A fitted model's guesses (not first-principles results)

Compound; Symmetry; Method; Result
rhombohedral Hf7Cu4S16; #160; ML-r²SCAN; hole mass 1.0 mₑ
orthorhombic HfK2TeS2; #63; ML-r²SCAN+rVV10; hole mass 0.6 mₑ
triclinic C6H14CaN8O14; #2; ML-r²SCAN+rVV10; hole mass 13 mₑ
monoclinic Cs4Rb2TeIrO8; #4; ML-r²SCAN+U; hole mass 24 mₑ
orthorhombic NaRb2K4CsCl8; #18; ML-r²SCAN+rVV10; hole mass 6 mₑ
triclinic C22H32MgN12O10; #2; ML-r²SCAN+rVV10; hole mass 13 mₑ
monoclinic Ir3ZnCa2O8; #8; ML-r²SCAN; hole mass 3 mₑ
FrTa(PO4)2; C2/m; ML-r²SCAN; hole mass 6 mₑ
monoclinic PuK2S3; #11; ML-r²SCAN+rVV10; hole mass 2.4 mₑ
tetragonal ZnMg4O5; #87; ML-r²SCAN+rVV10, without spin-orbit coupling, averaged at 300 K, over all directions; average hole effective mass 1.6 mₑ
triclinic Np2Th5Sr6BrN13; #1; ML-r²SCAN; hole mass 9 mₑ
orthorhombic Ni2V2NaCsO8; #64; ML-r²SCAN+rVV10; hole mass 4 mₑ
monoclinic Au2FeNbK3O8; #15; ML-r²SCAN+rVV10; hole mass 2.6 mₑ
trigonal Sn2NaKSb2; #156; ML-r²SCAN+rVV10; hole mass 0.31 mₑ
Rb2ReBr4F2; C2/m; ML-r²SCAN+rVV10; hole mass 5 mₑ
cubic Rb2WO6Te; #215; ML-r²SCAN; hole mass 2.8 mₑ
tetragonal InPd2Hf2Sb; #122; ML-r²SCAN; hole mass 0.7 mₑ
monoclinic disilicon hexabromide; #12; ML-r²SCAN+rVV10; hole mass 3.0 mₑ
monoclinic Ba2SbO2SBr; #11; ML-r²SCAN; hole mass 2.6 mₑ
triclinic Cr4O18; #1; ML-r²SCAN; hole mass 18 mₑ
monoclinic Ag3SbCl2F6; #12; ML-r²SCAN; hole mass 2.4 mₑ
orthorhombic HfRaS3; #62; ML-r²SCAN+rVV10; hole mass 1.3 mₑ
trigonal V2Ga2S5; #164; ML-r²SCAN; hole mass 4 mₑ
orthorhombic AlBi3O6; #36; ML-r²SCAN; hole mass 2.5 mₑ
tetragonal Nb2Sr4O9; #140; ML-r²SCAN; hole mass 4 mₑ
monoclinic PuSr3Na2O6; #12; ML-r²SCAN; hole mass 16 mₑ
tetragonal LuSeAt; #129; ML-r²SCAN+rVV10; hole mass 0.5 mₑ
triclinic VBiCaO5; #2; ML-r²SCAN; hole mass 2.4 mₑ
tetragonal Bi2O2IBr; #99; ML-r²SCAN, averaged at 300 K, over all directions; average hole effective mass 1.0 mₑ
monoclinic FeMnAgO4; #12; ML-r²SCAN+U; hole mass 2.1 mₑ
monoclinic YRb3F6; #12; ML-r²SCAN; hole mass 13 mₑ
AsS; P212121; ML-r²SCAN+rVV10; hole mass 1.5 mₑ